{"compound": "amorphous SiO2/HfO2 with an oxide layer of 50% Eu and 50% Nb", "method": "ML-r²SCAN", "remark": "a learned potential made the glass; this method failed a lab check; the HfO2 is largely crystalline", "threshold-voltage change (ΔVTH) [V]": -0.236}
{"compound": "amorphous Ge26Si14Se60", "method": "ML-HSE06", "remark": "a learned potential made the glass", "predicted Eg excluding tail states [eV]": 2.35}
{"compound": "Nb₃MnN₄", "space_group": "#187", "method": "ML-r²SCAN", "E_form [eV atom⁻¹]": -1.09}
{"compound": "Sr₂Nb₂O₇", "space_group": "#74", "method": "ML-r²SCAN, averaged at 300 K, over all directions", "average hole effective mass [mₑ]": 2.52}
{"compound": "Sr3Al3Ti2SbSe14", "space_group": "P321", "system": "I on Sr's site", "method": "ML-r²SCAN with HSE06 band edges", "remark": "further charges may be stable", "E(-1/0) - E_VBM [eV]": 1.05}
{"compound": "ML GaS supported on Pt(110)", "method": "ML-r²SCAN+rVV10", "unrelaxed interfacial cleavage energy [J m-2]": 1.27}
{"compound": "CaCd₇Hg₈O₁₆", "space_group": "#148", "method": "ML-r²SCAN+rVV10", "predicted band gap [eV]": 1.11}
{"compound": "a-As–Te (21 at.% As and 79 at.% Te)", "method": "an ML model of a learned potential", "mass density [g/cc]": 5.67}
{"compound": "Mn₂TaS₆", "space_group": "#12", "method": "ML-r²SCAN+rVV10", "shear modulus μ [GPa]": 20.8}
{"compound": "In2Te3", "space_group": "I41md", "system": "Zr on In's site, in the growth that favours it most", "method": "ML-r²SCAN+rVV10 with HSE06 band edges", "remark": "further charges may be stable", "formation energy with the Fermi level at midgap [eV]": 1.68}
{"compound": "IrSn₂/GaSb(100)", "method": "ML-r²SCAN with HSE06 band edges", "remark": "this method failed a lab check", "Schottky barrier height for electrons [eV]": 0.41}
{"compound": "Hf₃Zr₂C₃ (12-32) surface", "space_group": "#167", "method": "ML-r²SCAN", "work function φ [eV]": 3.44}